All results below come from a machine-learned surrogate that estimates what the named method would give; none is a calculation or measurement. Some random noise has been added.

Here the neutral-state binding energy for the first-neighbour pair formed by one Cr atom adsorbed on the sheet and one P atom in place of a host Mo atom in 1L-MoSe2 is given by ML-HSE06 as 4.1 eV.
Density functional theory with ML-HSE06 puts the association energy (energy released on pairing, with all species neutral) for the 1NN complex of the C-on-Mo substitution with a single Nb atom replacing Mo in 1L-MoS2 at 0.65 eV.
The ML-HSE06 prediction for the binding energy Eb for neutral defects (> 0 is attractive) of a Ba_La-Si_O pair in hexagonal lanthanum oxide (P-3m1, #164) is 0.9 eV.
Going by ML-HSE06, the E_bind for neutral pair from neutral constituents (positive = bound) for a nearest-neighbor Sr_Mg–La_Mg pair in magnesium oxide should be 0.9 eV.
If ML-HSE06 is used for the B–F complex (Bᵢ–F_{N}) in hexagonal BN, the resulting pairing energy (> 0 is attractive) for neutral pair from neutral constituents is about 5.3 eV.
Evaluating the binding energy (positive if they attract) (between neutral defects) for scandium replacing lanthanum neighboring a silver interstitial defect in A-La2O3 with ML-HSE06 gives 0.8 eV.
Checked the ML-HSE06 pair binding energy (neutral charge states, negative if unbound) for an adsorbed Al atom immediately neighbouring the Cu-on-W substitution in 1L-WSe2 and got 3.2 eV.
The ML-HSE06 value of the pairing energy (neutral pair from neutral constituents, positive if bound) for the O self-interstitial complexed with Cr at the Zr position in baddeleyite (ZrO2) is 0.59 eV.
[ML-HSE06] The pair binding energy (positive if bound) for neutral defects for the oxygen self-interstitial paired with a rhenium-for-scandium substitution in cubic Sc2O3 is 2.5 eV.
ML-HSE06 puts the binding energy for neutral defects (positive means attraction) for a vacancy of Si next to Bi on Si's site in 3C-SiC (F-43m) at 2.6 eV.
With exchange and correlation described by ML-HSE06, the binding energy (positive if they attract) (between neutral defects) for the F(O)–Zr(i) complex in rhombohedral LaAlO3 is about -0.26 eV.
ML-HSE06 binding energy (positive if they attract) (between neutral defects) for the S–Ta complex (S$_\text{i}$–Ta$_\text{i}$) in cuprite Cu$_{2}$O: 3.09 eV.
With exchange and correlation described by ML-HSE06, the binding energy (neutral pair from neutral constituents, positive if bound) for a pair made of an As atom occupying an O lattice site and a Mo atom occupying a Cu lattice site (As_{O}–Mo_{Cu}) in cuprite (Cu2O) is about 1.79 eV.
Next is a vacancy of Ga next to interstitial W in CuAu-I ordered InGaAs2 (P-4m2, an ordered alloy), where ML-HSE06 puts the association energy (energy cost of separating the pair) for neutral defects at 3.73 eV.
The value we adopt for the ML-HSE06 Eb (energy cost of separating the pair) for neutral pair from neutral constituents of a vanadium-for-Si substitution paired with a Bi-for-Si substitution in 4H-silicon carbide is 1.16 eV.
If ML-HSE06 is used for the V_C–Hf_Si center in 4H-silicon carbide, the resulting association energy for neutral defects (> 0 is attractive) is 1.77 eV.
For Se replacing O next to Cl replacing O in cubic indium oxide, ML-HSE06 gives the binding energy (positive = bound) for neutral pair from neutral constituents as -0.1 eV.
Modelling a defect pair in 1L-MoTe2 with a single Al atom replacing Te next to one Ti atom adsorbed on the sheet with ML-HSE06, one finds that the defect-pair binding energy (all species neutral, positive for attraction) is 1.2 eV.
